Sn in the Ta matrix (T = 600 K) by ML-r²SCAN → free energy of segregation to grain boundaries -0.44 eV
Hf in the Cu matrix (T = 850 K) by ML-r²SCAN → free energy of segregation to grain boundaries -0.82 eV
P in Rh at 400 K by ML-r²SCAN → free energy of segregation to grain boundaries -1.52 eV
Ge in the W matrix (T = 450 K) by ML-r²SCAN → free energy of segregation to grain boundaries -1.53 eV
Zn in the Pt matrix (T = 450 K) by ML-r²SCAN → free energy of segregation to grain boundaries 0.00 eV
La in Al at 650 K by ML-r²SCAN → free energy of segregation to grain boundaries -1.80 eV
F in the Ti matrix (T = 900 K) by ML-r²SCAN → free energy of segregation to grain boundaries -0.15 eV
Zr in the Al matrix (T = 700 K) by ML-r²SCAN → free energy of segregation to grain boundaries -0.43 eV